# A fitted model's guesses

| compound | space group | method | largest frequency gap in the phonon band structure [cm-1] |
|---|---|---|---|
| CdHVO3 | R-3 | ML-r2SCAN | 1576 |
| FeK4O3 | P-1 | ML-r2SCAN+U+rVV10 | 127 |
| Ca2HfO10Si2Sn | P-1 | ML-r2SCAN | 118 |
| Cl48Mo7Rb8W | C2/c | ML-r2SCAN+U+rVV10 | 45 |
| Cd2O18Sb4V3W3 | P-1 | ML-r2SCAN+U | 25 |
| Eu2Mo3Na2OS4 | Pm-3n | ML-r2SCAN | 114 |
| BaCrO4 | P2_1/c | ML-r2SCAN | 419 |
| GdO2Rb | R-3m | ML-r2SCAN+U | 25 |
| Al2MoO9Sr3 | P-3m1 | ML-r2SCAN | 48 |
| B4FeO7 | P2_1/m | ML-r2SCAN+U | 0 |
| As4BeMgSn2 | I-4 | ML-r2SCAN+rVV10 | 154 |
| Mo2O18Se4SnV2 | P4_2/mnm | ML-r2SCAN+U | 62 |